Estimated by a model fitted to DFT

Task: estimate the ML-estimated HSE06 result for Nb on Ca's site next to Sr on Ca's site in CaF2 [Fm-3m].
Answer: E$_{bind}$ (positive = bound) for Fermi energy at mid-gap 0.15 eV